Crystal	Symmetry	Theory	Formation enthalpy [eV per atom]
Na2MgSc4Si8O24	C2/m	ML-DFT (r2SCAN)	-3.22
WOsAl	Pmm2	ML-DFT (r2SCAN)	-0.24